## BaPt<sub>2</sub>S<sub>3</sub> (P4<sub>1</sub>2<sub>1</sub>2, no. 92), absolute temperature 300 K
ML-r2SCAN results
isotopically pure lattice thermal conductivity: 1.48 W/(m K)

## Sr<sub>3</sub>LaWN<sub>5</sub> (P2<sub>1</sub>/c, no. 14), absolute temperature 300 K
ML-r2SCAN results
isotopically pure lattice thermal conductivity: 2.21 W/(m K)

## FrPdAlF6 (Pnma), at 300 K
ML-r2SCAN results
isotopically pure lattice thermal conductivity: 1.07 W/(m K)

## ZrMo<sub>2</sub>O<sub>8</sub> (Pnma, no. 62)
ML-r²SCAN+rVV10 results
mean lattice thermal conductivity with one isotope of each element at 300 K by the Boltzmann equation in r2SCAN: 1.70 W/(m K)

## Na<sub>2</sub>SnGeP<sub>2</sub> (Pm, no. 6), absolute temperature 300 K
ML-r2SCAN results
isotopically pure lattice thermal conductivity: 2.14 W/(m K)

## Na2LiSi3 (C2/c), at 300 K
ML-r2SCAN results
isotopically pure lattice thermal conductivity: 0.92 W/(m K)

## TlFeS<sub>2</sub> (C2/m, no. 12)
ML-r2SCAN results
mean lattice thermal conductivity with one isotope of each element at 300 K by the Boltzmann equation in r2SCAN: 0.61 W/(m K)

## Zn<sub>3</sub>HgSe<sub>4</sub> (I-42m, no. 121), temperature: 300
ML-r²SCAN+rVV10 results
mean lattice thermal conductivity with one isotope of each element at 300 K by the Boltzmann equation in r2SCAN: 2.69 W/(m K)

## LiSrNiF6 (P-31c), at 300 K
ML-r²SCAN+U results
isotopically pure lattice thermal conductivity: 2.01 W/(m K)

## MgZn<sub>7</sub>B<sub>21</sub>P<sub>21</sub>Se<sub>8</sub> (R-3m, no. 166), temperature: 300
ML-r2SCAN results
mean lattice thermal conductivity with one isotope of each element at 300 K by the Boltzmann equation in r2SCAN: 18.6 W/(m K)

## InSbO4 (I41md), temperature: 300
ML-r2SCAN results
mean lattice thermal conductivity with one isotope of each element at 300 K by the Boltzmann equation in r2SCAN: 19.0 W/(m K)

## Cs<sub>2</sub>LiPd<sub>3</sub>RhTe<sub>6</sub> (R-3m, no. 166), temperature: 300
ML-r²SCAN+rVV10 results
mean lattice thermal conductivity with one isotope of each element at 300 K by the Boltzmann equation in r2SCAN: 1.01 W/(m K)